# Machine-learning estimates for possibly hypothetical materials

ML-r2SCAN+rVV10 run on amorphous N44Al32Hf24 oxynitride with 44% N (remark: a learned potential made the glass) finished: Young's modulus E = 137 GPa